Surrogate-model predictions

Within estimated HSE06, Sb on the Al sublattice next to Ca at a site normally held by Al in alpha-Al2O3 (R-3c) is found to have a binding energy (positive if they attract) (Ca_Al(-1) + Sb_Al(-2) → Ca_Al–Sb_Al(-3)) of -0.38 eV.
Within surrogate HSE06, In on C's site next to P on C's site in 4H-SiC is found to have an energy lowering upon pairing, In_C(+2) + P_C(+1) → In_C–P_C(+3) of -0.62 eV.
A complex of an Au_Ge substitution and a K_i interstitial in SiGe, ordered as zinc blende (the real alloy is random) was studied in estimated HSE06, where its binding energy (positive if they attract) (Au_Ge(-1) + K_i(+1) → Au_Ge–K_i(0)) equals 0.71 eV.
Re replacing a Zr atom paired with a Sb atom occupying a Hf site in Hf0.5Zr0.5O2 in hafnia's polar orthorhombic form, with Hf and Zr in alternate (001) planes was studied in estimated HSE06, where its neutral complex dissociation energy equals 0.32 eV.
Interstitial Co next to interstitial Li in monoclinic ZrO2 (P21/c) was studied in ML-predicted HSE06, where its neutral-state association energy equals 0.7 eV.
The S_Ge substitutional defect as a nearest neighbour of an interstitial Li atom in diamond-cubic Ge was studied in estimated HSE06, where its binding energy in the neutral charge state equals 0.61 eV.
The nearest-neighbour pair of C on the Si sublattice and an extra Co atom between lattice sites in diamond cubic Si was studied in surrogate HSE06, where its stabilization energy of the pair in C_Si(0) + Co_i(+1) → C_Si–Co_i(+1) equals -0.11 eV.
Within estimated HSE06, Ta occupying one Hf site adjacent to an interstitial Cu atom in monoclinic HfO2 is found to have a binding energy with pair and constituents neutral of 0.66 eV.